Output of a DFT surrogate (not simulated directly)

Formula; Symmetry; Case; Method; Remark; Result
MgTe (10-10)/RhTe (10-10) interface; -; -; ML-r2SCAN+rVV10; this method failed a lab check; ideal work of separation 0.57 J/m²
monoclinic Ba2Sr2IF7; P21/m, #11; -; ML-r²SCAN; -; static εr 9.0
orthorhombic Y4C2F; Immm, #71; (100) slab; ML-r²SCAN; -; electron work function 3.13 eV
crystalline CrTa/amorphous ZrO2 interface, with 2 interfacial O atoms per nm²; -; -; ML-r²SCAN; "a learned potential made the glass; this method failed a lab check"; EWF 3.78 eV
HfTiN; I41md; -; ML-r²SCAN; -; enthalpy of formation -1.34 eV atom⁻¹
Y4Bi2Cl5O7; P-1; -; ML-HSE06; without LO-TO splitting; highest optical phonon frequency at Γ 623 cm⁻¹
tetragonal Ca4HfTi3O12; I4mm, #107; Ca_i diffusion, ion charge: 2, path: the easiest; ML-HSE06 on a learned potential's paths; -; migration energy ΔEm 0.54 eV
TaN (10-10) (P-6m2)/SiSe2 (100) interface; -; -; ML-r2SCAN+rVV10; this method failed a lab check; ideal work of separation 0.22 J/m²